# Output of a DFT surrogate (not calculations)

a Fm3̄m BaF₂ (110)/C2/c BiVO₄ (010) stack was studied in ML-r²SCAN+rVV10 with HSE06 band edges, where its valence offset (film less substrate) equals -2.16 eV.
a P4̄m2 InGaAs₂ (112) [zincblende (110)]/P6₃mc InN (112̄0) stack was studied in ML-r²SCAN+rVV10 with HSE06 band edges, where its valence offset (film less substrate) equals 1.12 eV.
a Pmc2₁ InGaN₂ (110) [wurtzite (10-10)]/Pnnm InS (010) stack, coincidence cell 2 was studied in ML-r²SCAN+rVV10 with HSE06 band edges, where its valence offset (film less substrate) equals -0.84 eV.
Within ML-r²SCAN+rVV10 with HSE06 band edges, a Pnma Sn₂S₃ (001)/Cc Cu₂GeS₃ (010) stack is found to have a valence offset (film less substrate) of -0.27 eV.
Within ML-r²SCAN+rVV10 with HSE06 band edges, a F4̄3m CdTe (110)/Fm3̄m CaO (100) stack is found to have a valence offset (film less substrate) of 1.04 eV.
R-3m RbSmO2(0001) on R-3m KHoS2(0001) was studied in ML-r²SCAN+rVV10 with HSE06 band edges (remark: 4f levels left out), where its valence offset (film less substrate) equals -0.45 eV.
a Fd3̄m La₂Hf₂O₇ (110)/Fd3̄m MgSc₂S₄ (110) stack was studied in ML-r²SCAN+rVV10 with HSE06 band edges, where its valence offset (film less substrate) equals -1.16 eV.
a Cmc2₁ Ge₂ON₂ (110)/Pnma Ca₂GeO₄ (101) stack was studied in ML-r²SCAN+rVV10 with HSE06 band edges, where its valence offset (film less substrate) equals 0.48 eV.
an Ia3̄ Dy₂O₃ (110)/P4₂/mnm SnO₂ (110) stack was studied in ML-r²SCAN+rVV10 with HSE06 band edges (remark: 4f levels left out), where its valence offset (film less substrate) equals 0.84 eV.
Within ML-r²SCAN+rVV10 with HSE06 band edges, a P4/nmm LaCuOS (101)/Pmc2₁ InGaN₂ (100) [wurtzite (11-20)] stack is found to have a valence offset (film less substrate) of 0.49 eV.
a F4̄3m AlP (110)/P3₁21 Te (101̄0) stack was studied in ML-r²SCAN+rVV10 with HSE06 band edges, where its valence offset (film less substrate) equals -1.30 eV.
Within ML-r²SCAN+rVV10 with HSE06 band edges, a Cmcm La₃TaO₇ (001)/P4̄m2 AlInP₂ (112) [zincblende (110)] stack is found to have a valence offset (film less substrate) of -2.41 eV.